Machine-learning estimates for possibly hypothetical materials

Formula & Method & Interface energy [J/m²] \\
\hline
Ta/AlSb(001) Schottky junction & ML-DFT-r2SCAN & 0.9 \\
HfW2/AlAs(001) Schottky junction & ML-DFT-r2SCAN & 0.9 \\